Estimated by a model fitted to DFT

[ML-predicted r2SCAN+rVV10] gold(001)–scheelite-type calcium molybdate (112) interface (remark: this method failed a lab check: a work of adhesion's change between two substrates): work of separation W_sep = 0.59 J/m²
[ML-predicted r2SCAN+rVV10] TiTc(111) covered by palladium(110): work of separation W_sep = 5.39 J/m²
[ML-predicted r2SCAN+rVV10] zirconium(0001)–rutile-type zinc fluoride (110) interface (remark: this method failed a lab check: a work of adhesion's change between two substrates): work of separation W_sep = 1.8 J/m²
[ML-predicted r2SCAN+rVV10] aluminum(001)–TiSi-terminated Mn5Si3-type pentatitanium trisilicide (10−11) interface (remark: this method has passed no lab check, and failed one on pairs that react): work of separation W_sep = 2.77 J/m²
[ML-predicted r2SCAN+rVV10] body-centered cubic tungsten(110) covered by tungsten carbide (11-20): work of separation W_sep = 5.56 J/m²
[ML-predicted r2SCAN+rVV10] SrTl(110) covered by BaAg5(0001): work of separation W_sep = 1.55 J/m²
[ML-predicted r2SCAN+rVV10] Fd-3m LaRh2(110) on Fd-3m LaNi2(110): work of separation W_sep = 3.78 J/m²
[ML-predicted r2SCAN+rVV10] Ag3Sn(100) covered by hafnium ditelluride (0001): work of separation W_sep = 0.55 J/m²
[ML-predicted r2SCAN+rVV10] P63/mmc NbSe2(0001) on R-3m Ba3Nb2O8(0001) (remark: this method failed a lab check: work of separation): work of separation W_sep = 0.41 J/m²
[ML-predicted r2SCAN+rVV10] Co(0001) on CaTiO3(001) (orthorhombic perovskite structure) (remark: this method failed a lab check: a work of adhesion's change between two substrates): work of separation W_sep = 1.22 J/m²
[ML-predicted r2SCAN+rVV10] aluminum(111)–Sn-terminated orthorhombic perovskite-type calcium stannate (010) interface (remark: this method failed a lab check: a work of adhesion's change between two substrates): work of separation W_sep = 2.41 J/m²
[ML-predicted r2SCAN+rVV10] P4/nmm ThOS(001) on P21/c Ba2Bi2O5(100): work of separation W_sep = 0.69 J/m²
[ML-predicted r2SCAN+rVV10] zinc germanium phosphide (110) covered by sodium iodide (110): work of separation W_sep = 0.33 J/m²
[ML-predicted r2SCAN+rVV10] aluminum nitride (11-20) covered by Sr4P2O(101): work of separation W_sep = 1.61 J/m²
[ML-predicted r2SCAN+rVV10] Im-3m Ta(110) on P41212 Ti5Si4(101): work of separation W_sep = 4.22 J/m²
[ML-predicted r2SCAN+rVV10] P-6m2 MoC(10-10) on R-3m Bi3Se4(0001): work of separation W_sep = 0.92 J/m²